boron arsenide (110) (F-43m) on top of V2MoO8 (010) (Cmm2) / ML-r²SCAN+rVV10 (remark: this method failed a lab check) / interfacial work of separation 1.71 J/m²